Machine-learning estimates for materials that may not exist:

compound	functional	remark	work of separation [J/m2]
P63/mmc CuScO2(11-22) on Im-3 IrP3(100)	ML-r²SCAN+rVV10	this method failed a lab check	1.61